Compound & Theory & Remark & Static dielectric constant \\
\hline
amorphous La$_2$O$_3$-TiO$_2$-Ta$_2$O$_5$ (41.2 mol% La$_2$O$_3$ and 5.9 mol% Ta$_2$O$_5$, balance TiO$_2$) & ML-r2SCAN & a learned potential made the glass & 24.0 \\
amorphous Te$_{67}$S$_{24}$In$_9$ & ML-r2SCAN & a learned potential made the glass & 31.1 \\
amorphous Si21Sn9Se70 & ML-r2SCAN & a learned potential made the glass & 8.1 \\
amorphous Nb54Ti23Co14Zr9 oxide & ML-r2SCAN & a learned potential made the glass & 24.1 \\
amorphous ZnO/Ga$_2$O$_3$-doped SiO$_2$ (9.5 mol% ZnO and 5.3 mol% Ga$_2$O$_3$) & ML-r2SCAN & a learned potential made the glass & 4.65 \\
amorphous Al63Lu37 oxide & ML-r2SCAN & a learned potential made the glass & 10.9 \\
amorphous Zn73P13In7Sn7 oxide & ML-r2SCAN & a learned potential made the glass & 12.0 \\
amorphous Hf78S22 oxide & ML-r2SCAN & a learned potential made the glass & 14.4 \\
amorphous SiO$_2$-Ta$_2$O$_5$-TiO$_2$-ZrO$_2$ (25.7 mol% TiO$_2$, 17 mol% Ta$_2$O$_5$ and 12.9 mol% ZrO$_2$, balance SiO$_2$) & ML-r2SCAN & a learned potential made the glass & 11.6 \\
amorphous Ta75Hf25 oxide & ML-r2SCAN & a learned potential made the glass & 18.3 \\
amorphous Se$_{55}$In$_{23}$Ge$_{16}$As$_6$ & ML-r2SCAN & a learned potential made the glass & 17.3 \\
amorphous Ca58Ga30Se12 oxide & ML-r2SCAN & a learned potential made the glass & 12.2 \\
amorphous Se$_{57}$Sb$_{24}$Mg$_{19}$ & ML-r2SCAN & a learned potential made the glass & 20.7 \\
amorphous Al$_2$O$_3$-HfO$_2$-Nb$_2$O$_5$ (34.1 mol% Al$_2$O$_3$ and 17.4 mol% Nb$_2$O$_5$, balance HfO$_2$) & ML-r2SCAN & a learned potential made the glass & 15.2 \\
amorphous Si75Na21Zr4 oxide & ML-r2SCAN & a learned potential made the glass & 5.19 \\
amorphous Sr63Ni29Mg8 oxide & ML-r2SCAN & a learned potential made the glass & 13.2 \\
amorphous In$_2$O$_3$-SiO$_2$-ZnO (29.9 mol% In$_2$O$_3$ and 24.7 mol% ZnO, balance SiO$_2$) & ML-r2SCAN & a learned potential made the glass & 10.8 \\
amorphous ZnO-GeO$_2$-HfO$_2$-SnO$_2$ (18 mol% GeO$_2$, 11 mol% HfO$_2$ and 7 mol% SnO$_2$, balance ZnO) & ML-r2SCAN & a learned potential made the glass & 13.3 \\
amorphous Te$_{57}$S$_{25}$As$_{11}$Ge$_7$ & ML-r2SCAN & a learned potential made the glass & 22.1 \\
amorphous Al$_{0.52}$Zr$_{0.48}$O$_{1.52}$N$_{0.15}$ & ML-r2SCAN & a learned potential made the glass & 16.4 \\
amorphous Bi$_2$O$_3$/Al$_2$O$_3$/Ta$_2$O$_5$-doped TiO$_2$ (9.1 mol% Bi$_2$O$_3$, 6.7 mol% Al$_2$O$_3$ and 6.1 mol% Ta$_2$O$_5$) & ML-r2SCAN & a learned potential made the glass & 26.8 \\
Ag$_{45}$In$_{33}$As$_{22}$ glass & ML-r2SCAN & a learned potential made the glass & 23.7 \\
amorphous La$_{0.45}$Hf$_{0.4}$Ba$_{0.15}$O$_{1.33}$N$_{0.2}$ & ML-r2SCAN & a learned potential made the glass & 21.0 \\
amorphous GeO$_2$/P$_2$O$_5$-doped B$_2$O$_3$ (13.1 mol% GeO$_2$ and 7.5 mol% P$_2$O$_5$) & ML-r2SCAN & a learned potential made the glass & 3.79 \\
amorphous MgO-Y$_2$O$_3$ (31.6 mol% Y$_2$O$_3$, balance MgO) & ML-r2SCAN & a learned potential made the glass & 15.1 \\
amorphous Hf74Nb16P10 oxide & ML-r2SCAN & a learned potential made the glass & 17.2 \\
amorphous SnO$_2$/Ga$_2$O$_3$-doped Al$_2$O$_3$ (13.1 mol% SnO$_2$ and 7.5 mol% Ga$_2$O$_3$) & ML-r2SCAN & a learned potential made the glass & 9.4 \\
amorphous Y57Bi43 oxide & ML-r2SCAN & a learned potential made the glass & 20.8 \\
amorphous Ge47Ga24Se29 & ML-r2SCAN & a learned potential made the glass & 18.0 \\
amorphous WO$_3$-PbO (25 mol% PbO, balance WO$_3$) & ML-r2SCAN & a learned potential made the glass & 13.7 \\
amorphous Al$_2$O$_3$-SiO$_2$-Y$_2$O$_3$ (30.5 mol% SiO$_2$ and 11 mol% Y$_2$O$_3$, balance Al$_2$O$_3$) & ML-r2SCAN & a learned potential made the glass & 8.8 \\
amorphous Al$_2$O$_3$-ZnO-B$_2$O$_3$-BaO (22.6 mol% ZnO, 16.1 mol% BaO and 8.9 mol% B$_2$O$_3$, balance Al$_2$O$_3$) & ML-r2SCAN & a learned potential made the glass & 8.9 \\